Estimated by a model fitted to DFT

bcc W(110) on top of AgGaS2(110)
functional: ML-r2SCAN+rVV10
remark: this method failed a lab check: work of separation
work of separation: 2.79 J/m²

Ni2In3(10-10) on top of GeS(100)
functional: ML-r2SCAN+rVV10
remark: this method failed a lab check: work of separation
work of separation: 1.14 J/m²

NbAs(101) on top of CrO2(100)
functional: ML-r2SCAN+rVV10
work of separation: 1.85 J/m²

R-3m RbLuS2(10-14) on Immm CsO(011)
functional: ML-r2SCAN+rVV10
work of separation: 0.27 J/m²

I41/amd Mo2N(001) on I4/mmm TiAl3(001)
functional: ML-r2SCAN+rVV10
work of separation: 3.71 J/m²

Mo2C(111) on top of Ir2P(100)
functional: ML-r2SCAN+rVV10
work of separation: 5.21 J/m²

Ta2C(10-10) on top of NbPd3(001)
functional: ML-r2SCAN+rVV10
work of separation: 5.74 J/m²

MoP(10-10) on top of BP(110)
functional: ML-r2SCAN+rVV10
remark: this method failed a lab check: work of separation
work of separation: 1.93 J/m²

Mo2N(001) on top of ZrMo2(100)
functional: ML-r2SCAN+rVV10
work of separation: 3.78 J/m²

FeAl3Si2(001) on top of Li(100)
functional: ML-r2SCAN+rVV10
work of separation: 2.06 J/m²

P42/mnm MgF2(110) on Fm-3m Ar(111)
functional: ML-r2SCAN+rVV10
work of separation: 0.14 J/m²

ZnTe(100) on top of Mg3NF3(100)
functional: ML-r2SCAN+rVV10
work of separation: 0.84 J/m²

Nb(110)/Mo2N(101) interface
functional: ML-r2SCAN+rVV10
remark: this method has passed no lab check, and failed one on pairs that react
work of separation: 4.69 J/m²

Pt2Si(100) on top of LaSF(001)
functional: ML-r2SCAN+rVV10
remark: this method failed a lab check: work of separation
work of separation: 1.2 J/m²

Ta2Ni(110) on top of Cu(110)
functional: ML-r2SCAN+rVV10
work of separation: 4.26 J/m²

MoP(10-10) on top of InOF(011)
functional: ML-r2SCAN+rVV10
remark: this method failed a lab check: work of separation
work of separation: 0.92 J/m²

ZrMo2(110) on top of AlB2(0001)
functional: ML-r2SCAN+rVV10
work of separation: 4.62 J/m²

NaMgF3(001) on top of CaF2(110)
functional: ML-r2SCAN+rVV10
work of separation: 0.77 J/m²

Nb5Te4(100) on top of CaAg(111)
functional: ML-r2SCAN+rVV10
work of separation: 0.76 J/m²

Ba3SnO(111) on top of Al(100)
functional: ML-r2SCAN+rVV10
work of separation: 1.44 J/m²

TiSi2(111) [Fddd] on top of TaAs(001)
functional: ML-r2SCAN+rVV10
work of separation: 3.88 J/m²

Pnma LaAsTe(001) on P21/c Ba2Bi2O5(100)
functional: ML-r2SCAN+rVV10
work of separation: 1.29 J/m²

Pnma TiB(101) on P-62m Pd2Si(10-10)
functional: ML-r2SCAN+rVV10
work of separation: 4.02 J/m²

Ni3Se2(10-11) on top of MoC(10-11)
functional: ML-r2SCAN+rVV10
work of separation: 2.31 J/m²

P6/mmm YCu5(0001) on Pnma Ni3B(010)
functional: ML-r2SCAN+rVV10
work of separation: 4.41 J/m²

IrGe(001) on top of HgIn(11-20)
functional: ML-r2SCAN+rVV10
work of separation: 1.89 J/m²

Hf5Ge3(10-10) on top of LaRu2(100)
functional: ML-r2SCAN+rVV10
work of separation: 3.68 J/m²

PdF4(100) on top of Te2O5(10-1)
functional: ML-r2SCAN+rVV10
work of separation: 0.92 J/m²

Cu3TaS4(100) on top of SiO2(001) [P43212]
functional: ML-r2SCAN+rVV10
work of separation: 1.37 J/m²

P21/c Pt5Se4(001) on P4/mcc TaTe4(110)
functional: ML-r2SCAN+rVV10
work of separation: 0.56 J/m²

CoAl(110)/W2C(111) interface
functional: ML-r2SCAN+rVV10
remark: this method has passed no lab check, and failed one on pairs that react
work of separation: 3.53 J/m²

Ag(111) on top of TiSi2(021) [Cmcm]
functional: ML-r2SCAN+rVV10
work of separation: 2.01 J/m²